Calculated results with some random noise added

* 4H-SiC, As-on-Si substitution with Be on the Si sublattice as its nearest neighbour: approximate HSE06 complex binding energy for total charge -1 1.6 eV